Crystal  Functional  Remark  Electron Schottky barrier [eV]
orthorhombic PdSi(011)/rhombohedral Ga₂O₃(0001)  ML-r²SCAN+rVV10 with HSE06 band edges  this method failed a lab check  0.75
cubic Ca(111)/scheelite-type CaZnF₄(101)  ML-r²SCAN+rVV10 with HSE06 band edges  this method failed a lab check  0.60